# ML estimates for possibly hypothetical materials

With ML-r²SCAN+rVV10 shifted to the HSE06 gap, we obtain for orthorhombic Cs4H2Se (Pmn21) a long-wavelength limit of the optical refractive index n∞ of 1.83.
With ML-r²SCAN shifted to the HSE06 gap, we obtain for tetragonal Na2CaCeF8 (I-4) a long-wavelength limit of the optical refractive index n∞ of 1.567.
With ML-r²SCAN+rVV10 shifted to the HSE06 gap, we obtain for triclinic Li2PbTcCl8 (P-1) a long-wavelength limit of the optical refractive index n∞ of 1.99.
Calculations on orthorhombic In3OsCl6 (Immm) with ML-r²SCAN+U shifted to the HSE06 gap yield a long-wavelength limit of the optical refractive index n∞ of 2.36.